- AgSbTeS (C2/m, #12): ML-r²SCAN+rVV10 average LTC at 300 K excluding isotope scattering, from r2SCAN Boltzmann transport calculations 0.61 W/mK
- Be2Ge2SbP3 (C2): ML-DFT-r2SCAN valence-band hole effective mass 0.308 m0
- junction between In0.9375Ga0.0625As0.75P0.25 and InP on a (001) GaP substrate: ML-HSE06 with spin–orbit coupling (remark: this method failed a lab check) CBM of the second layer relative to the first layer 0.31 eV
- BaZnSnSe4 (I-4, #82), Ba on the Se site: ML-r²SCAN with HSE06 band edges (remark: further charges may be stable) (−/0) acceptor level above the valence band 1.98 eV
- Cu3Au(111) on TiAl-ended Ti3AlN(001) (antiperovskite structure): ML-r²SCAN+rVV10 (remark: this method failed a lab check) work of separation 3.15 J/m²
- P63/mmc MnTe(10-10) on Fm-3m KBr(110), fit 2: ML-r²SCAN+rVV10 with HSE06 band edges VBM of the film relative to the substrate 2.30 eV
- P63mc MoN(10-10) on I41/amd HfSiO4(101): ML-r²SCAN+rVV10 with HSE06 band edges (remark: this method failed a lab check) Φ_Bn 3.30 eV
- Ga4Fe3Se3S9 (P-1, #2): ML-r²SCAN+rVV10 average LTC at 300 K excluding isotope scattering, from r2SCAN Boltzmann transport calculations 4.9 W/mK
- Sr2Ni2Sb11Ir6Ru4S9 (P1, #1): ML-DFT-r2SCAN shear modulus 69 GPa
- ZnTiO3 (R3c, #161), interstitial H atom: ML-DFT-HSE06 (remark: further charges may be stable) (0/+) donor level above the valence band 3.80 eV
- SrIrIn6 (Pmma, #51): ML-DFT-r2SCAN estimated band-gap energy 0.00 eV
- amorphous niobium-arsenic-selenium (32 at.% Nb, 16 at.% As and 52 at.% Se): ML-r²SCAN+rVV10 (remark: a learned potential made the glass) density (d) 5.27 g/cm³